To the reader: each result here is what a machine-learned model estimates the named functional would give, not a calculation or measurement. Some random noise has been added.

Using ML-predicted r²SCAN, we find that the segregation energy per dopant atom for a single fluorine interstitial located at the Si (110)/VGe2 boundary (remark: an idealized interface) is about -0.8 eV.
ML-predicted r²SCAN | the Ni3Si/Ge (111) interface with tantalum at an interstitial site (remark: an idealized interface) | interface segregation energy (referenced to the dopant inside the semiconductor, negative if the best interface site attracts it) | -3.7 eV
The segregation energy (final minus initial energy as the dopant leaves the semiconductor interior for the best interface site) obtained with ML-predicted r²SCAN for an interstitial aluminum atom at the buried interface of Nb3Ge (A15)-covered Si (111) (remark: an idealized interface) is about -2.57 eV.
For reference, the ML-predicted r²SCAN segregation energy (negative when the best interface site is more stable than a site inside the semiconductor) for interstitial hydrogen at an interface site in the ZrGe (FeB type)/Ge (111) stack (remark: an idealized interface) is -1.1 eV.
Within ML-predicted r²SCAN, the minimum segregation energy (interface minus semiconductor interior, at the most favourable site) for interstitial tungsten at the Ge (111) face beneath a layer of Yb3Ge5 (AlB2 type with ordered vacancies) (remark: an idealized interface) comes to -1.09 eV.
Within the ML-predicted r²SCAN approximation, the best-site segregation energy (interface minus semiconductor interior) for the C_i defect at the interface that Si (111) forms with CoSi (remark: an idealized interface) takes the value about -1.9 eV.
